crystal & method & remark & energy of formation from the elements [eV/atom] \\
\hline
a-BC (atomic ratio B:C = 24:76, ρ = 2.599 g/cm³) & ML-r²SCAN+rVV10 & a learned potential made the glass & 0.51 \\
a-Si25.5B12.5O46.5N15.5 & ML-r²SCAN+rVV10 & a learned potential made the glass & -2.29 \\
a-Si26.8Al8.9O58.4N5.8 & ML-r²SCAN+rVV10 & a learned potential made the glass & -2.79 \\
a-Si23.4Al6.9Sr6.2O63.4 & ML-r²SCAN+rVV10 & a learned potential made the glass & -3.10 \\